Estimates for ideal, clean interfaces

## cubic GaSb (110)/tetragonal AlInAs$_2$ (112) [zincblende (110)] stack
ML-r2SCAN+rVV10 results
ideal work of separation: 1.5 J m-2

## orthorhombic Na$_2$PtO$_2$ (011)/orthorhombic NdBO$_3$ (100) stack
ML-r2SCAN+rVV10 results
ideal work of separation: 0.7 J m-2

## trigonal Ti$_6$O (0001)/hexagonal Cr$_2$AlC (0001) stack
ML-r2SCAN+rVV10 results
ideal work of separation: 5.8 J m-2

## Pm-3m MgAg(110) on P63/m Ti3Se4(10-10)
ML-r2SCAN+rVV10 results
ideal work of separation: 1.1 J m-2

## Fm-3m PtSn2(110) on Pm-3m VRh3(110)
ML-r2SCAN+rVV10 results
ideal work of separation: 3.4 J m-2

## orthorhombic PtGe$_2$ (110)/tetragonal PdHg (111) stack
ML-r2SCAN+rVV10 results
ideal work of separation: 2.3 J m-2

## hexagonal Mg (10$\bar{1}$1)/tetragonal Ni$_2$B (101) stack
ML-r2SCAN+rVV10 results
ideal work of separation: 3 J m-2

## cubic Ti$_3$AlN (110)/orthorhombic ZrGeTe$_4$ (010) stack
ML-r2SCAN+rVV10 results
remark: this method failed a lab check: work of separation
ideal work of separation: 2.4 J m-2

## tetragonal Sn (110)/cubic PbS (111) stack
ML-r2SCAN+rVV10 results
remark: this method failed a lab check: work of separation
ideal work of separation: 0.5 J m-2

## cubic ScSe (100)/cubic LaBi (100) stack
ML-r2SCAN+rVV10 results
ideal work of separation: 0.5 J m-2

## Fd-3m SrPd2(100) on Pbam Bi2Al4O9(001)
ML-r2SCAN+rVV10 results
remark: this method failed a lab check: work of separation
ideal work of separation: 2.4 J m-2

## hexagonal AlB$_2$ (10$\bar{1}$1)/cubic Pd (111) stack
ML-r2SCAN+rVV10 results
ideal work of separation: 4 J m-2